Tl2AgAsCl6 in P63/mcm | ML-r2SCAN+rVV10 | predicted minimum direct band gap 2.6 eV
BeNiGa4O8 in R-3m | ML-r2SCAN+U | predicted minimum direct band gap 3.1 eV
Cs2K5O2Cl3 in I4/mmm | ML-r2SCAN+rVV10 | predicted minimum direct band gap 1.5 eV
ZnTiAs2O8 in Cmm2 | ML-r2SCAN meta-GGA | predicted minimum direct band gap 1.6 eV
Ca4H15Se13BrO7 in R3m | ML-r2SCAN+rVV10 | predicted minimum direct band gap 2.1 eV
P2H7OS in P1 | ML-HSE06 hybrid DFT | predicted minimum direct band gap 5.4 eV
NiTi2O2(PO4)2 in Fdd2 | ML-r2SCAN meta-GGA | predicted minimum direct band gap 2.5 eV
YAlN2 in P3121 | ML-HSEsol | predicted minimum direct band gap 4.2 eV
ZrV2O6 in I4/mmm | ML-r2SCAN+U | predicted minimum direct band gap 0.9 eV
K2Tl2Fe3F10 in I4/mmm | ML-r2SCAN+U | predicted minimum direct band gap 2.7 eV
RaTeF6 in P21/c | ML-r2SCAN meta-GGA | predicted minimum direct band gap 5.7 eV
BiSi7O15F in P1 | ML-HSE06 hybrid DFT | predicted minimum direct band gap 6.0 eV
Bi2OF4 in P-1 | ML-HSE06 hybrid DFT | predicted minimum direct band gap 5.5 eV
In2GeS6 in C2/c | ML-HSE06 hybrid DFT | predicted minimum direct band gap 2.7 eV
RaTeCl6 in P-3m1 | ML-r2SCAN+rVV10 | predicted minimum direct band gap 3.0 eV
Li2TcO3F3 in Ibam | ML-HSE06 hybrid DFT | predicted minimum direct band gap 4.1 eV
Cs2InBTe5 in Cc | ML-HSE06 hybrid DFT | predicted minimum direct band gap 1.9 eV
Sr6ZnHf(BO3)6 in R-3 | ML-HSE06 hybrid DFT | predicted minimum direct band gap 6.5 eV
matlockite-type calcium hydride bromide | ML-r2SCAN+rVV10 | predicted minimum direct band gap 4.4 eV
KRbY2C4O12 in P23 | ML-r2SCAN+U | predicted minimum direct band gap 5.9 eV
C3H10CdCl2O2S in Pna21 | ML-r2SCAN+rVV10 | predicted minimum direct band gap 4.8 eV
TlBa2TmCu2O7 in P4/mmm | ML-r2SCAN meta-GGA (remark: 4f levels left out) | predicted minimum direct band gap 0.8 eV
Ti3Si4GeO16 in P2 | ML-r2SCAN+U | predicted minimum direct band gap 3.5 eV
C4H8HgCl2N8 in P21/c | ML-HSE06 hybrid DFT | predicted minimum direct band gap 4.4 eV
In3SbS6 in R3 | ML-HSE06 hybrid DFT | predicted minimum direct band gap 2.0 eV
Cs2Ag3Br5 in C2/m | ML-r2SCAN+rVV10 | predicted minimum direct band gap 2.4 eV
Ca3Zn8Hg4S15 in Pn-3 | ML-GW (G₀W₀@r2SCAN) | predicted minimum direct band gap 2.7 eV
GeSb2O7 in P1 | ML-r2SCAN+rVV10 | predicted minimum direct band gap 1.7 eV
K3PaNb2O9 in P-3m1 | ML-r2SCAN meta-GGA | predicted minimum direct band gap 3.0 eV
FeGa(PO4)2 in C2 | ML-r2SCAN+U | predicted minimum direct band gap 3.4 eV
Fe(HSO4)(SO4) in P1 | ML-r2SCAN+U+rVV10 | predicted minimum direct band gap 2.5 eV
CuOF2 in I4cm | ML-HSE06 hybrid DFT | predicted minimum direct band gap 3.4 eV